## germanium(110) contacted by AuSn
ML-r2SCAN results
interfacial energy: 0.63 J/m^2

## amorphous Hf₂₆Sb₄₅Se₂₉
ML-r²SCAN with HSE06's shift results
remark: a learned potential made the glass; this method failed a lab check
estimated Tauc band gap: 1.15 eV

## single-layer bismuth oxybromide on a rhodium(100) electrode
ML-r²SCAN+rVV10 results
unrelaxed work of adhesion: 0.76 J/m^2

## Pd₆AuBi (Fm3̄m)
ML-r2SCAN results
bulk resistivity at room temperature: 25.3 uOhm cm

## SrRuO₃ (P6₃/mmc), strontium–ruthenium anti-site defect pair, charge: 0
ML-r2SCAN results
E_f (close antisite pair): 5.20 eV

## lutetium titanate (110) on a zinc-blende boron nitride (110) substrate
ML-r²SCAN+rVV10 results
remark: this method failed a lab check
interface separation energy: 1.31 J/m^2

## amorphous Si₀.₈₄Zr₀.₀₉Al₀.₀₇O₁.₉₆₅
ML-r2SCAN results
remark: a learned potential made the glass
static dielectric constant ε_0: 4.56

## SnZn3 (Cmcm)
ML-r2SCAN results
bulk modulus K: 67 GPa